Machine-learning estimates, not calculations

Task: estimate the ML-HSE06 result for an interstitial H atom directly beside Sr at a site normally held by Al in theta-Al2O3 in C2/m.
Answer: complex binding energy, Sr_Al(-1) + H_i(+1) → Sr_Al–H_i(0) 1.1 eV

Q: What does surrogate HSE06 give for a complex of the Cr_i defect and Cu at an interstitial site at nearest-neighbour separation in monoclinic HfO2?
A: The binding energy when E_F lies at the host's own trapped hole's level is -1.81 eV.